In4PO3 (R-3m) / ML-DFT (r2SCAN) / predicted band gap 0.00 eV
C2H7AgN6O (P21/c) / ML-r2SCAN+rVV10 / predicted band gap 3.44 eV
NbTaSe (P4/nmm) / ML-DFT (r2SCAN) / predicted band gap 0.00 eV
Sn12GePbSe8S10 (P-1) / ML-r2SCAN+rVV10 / predicted band gap 0.95 eV
BeTiSi (P-3m1) / ML-DFT (r2SCAN) / predicted band gap 0.00 eV
GaSc15W16 (Immm) / ML-DFT (r2SCAN) / predicted band gap 0.00 eV
Hf2BeNb6 (P-1) / ML-DFT (r2SCAN) / predicted band gap 0.00 eV
KAgGaF6 (C2) / ML-DFT (r2SCAN) / predicted band gap 1.01 eV